formula	functional	remark	result
BaHCl (001) on SnS₂ (0001)	ML-r2SCAN+rVV10	this method failed a lab check	work of separation (WoS) 0.20 J/m^2
non-crystalline hafnium aluminum yttrium scandium oxide (Al/(Hf+Al+Y+Sc) = 0.25, Y/(Hf+Al+Y+Sc) = 0.2, Sc/(Hf+Al+Y+Sc) = 0.15)	ML-r²SCAN	a learned potential made the glass	low-frequency dielectric constant 16.9